Rough figures, taken from calculations and perturbed at random

YOF (space group R-3m), H atom at an interstitial site in the +1 charge state, rhombohedral; approximate r2SCAN; migration barrier (within the (0 0 1) plane) 0.19 eV
ZnSe, Ta(i)(+2), zinc-blende, unpaired electrons: 3; approximate HSE06 (remark: If the spin changes on the way, to 1 unpaired electrons, the barrier in r2SCAN could be as low as 1.30 eV); migration barrier (in all three dimensions) 2 eV